Formula	Method	Remark	W_sep [J/m²]
BL TaTe₄I	ML-r2SCAN+rVV10	this method failed a lab check	0.289
bilayer Cd2AsTe2	ML-r2SCAN+rVV10	this method failed a lab check	0.305
bilayer Nb3SiTe6	ML-r2SCAN+rVV10	this method failed a lab check	0.360
BL Nb₃SBr₇	ML-r2SCAN+rVV10	this method failed a lab check	0.248
BL PdSBr₂	ML-r2SCAN+rVV10	this method failed a lab check	0.258
bilayer CuBiP₂S₆ (space group 148)	ML-r2SCAN+rVV10	this method failed a lab check	0.266
BL TiOTe	ML-r2SCAN+rVV10	this method failed a lab check	0.328
bilayer LaSe2S	ML-r2SCAN+rVV10	this method failed a lab check	0.364
BL Nb₂Pd₃Te₅	ML-r2SCAN+rVV10	this method failed a lab check	0.369
BL FeC₂N₂S₂	ML-r2SCAN+rVV10	this method failed a lab check	0.217
bilayer HgBr2	ML-r2SCAN+rVV10	this method failed a lab check	0.234
BL Ta₃RhCl₈	ML-r2SCAN+rVV10	this method failed a lab check	0.240
BL NiI₂	ML-r2SCAN+rVV10	this method failed a lab check	0.228
bilayer MnPS3	ML-r2SCAN+rVV10	this method failed a lab check	0.247
BL NbIrTe₄	ML-r2SCAN+rVV10	this method failed a lab check	0.364
BL GeAsSe	ML-r2SCAN+rVV10	this method failed a lab check	0.272
bilayer VSe3	ML-r2SCAN+rVV10	this method failed a lab check	0.369
BL CdCl₂	ML-r2SCAN+rVV10	this method failed a lab check	0.181
BL Nb₂AgS₄	ML-r2SCAN+rVV10	this method failed a lab check	0.406
bilayer Bi2TeSe2	ML-r2SCAN+rVV10	this method failed a lab check	0.291
BL FeBr₂	ML-r2SCAN+rVV10	this method failed a lab check	0.214
BL VCl₂	ML-r2SCAN+rVV10	this method failed a lab check	0.203
BL Sr₂CuO₂Cl₂	ML-r2SCAN+rVV10	this method failed a lab check	0.332
bilayer MnO	ML-r2SCAN+rVV10	this method failed a lab check	0.434
bilayer La2PBr2	ML-r2SCAN+rVV10	this method failed a lab check	0.203
BL Hg₃BiSe₄I	ML-r2SCAN+rVV10	this method failed a lab check	0.359
BL CaCl₂	ML-r2SCAN+rVV10	this method failed a lab check	0.194
BL Hf₂PTe₂	ML-r2SCAN+rVV10	this method failed a lab check	0.355
BL ThTe₃	ML-r2SCAN+rVV10	this method failed a lab check	0.294
BL HfNI	ML-r2SCAN+rVV10	this method failed a lab check	0.277
BL TlBr(OH)₂	ML-r2SCAN+rVV10	this method failed a lab check	0.491
BL NaOH	ML-r2SCAN+rVV10	this method failed a lab check	0.379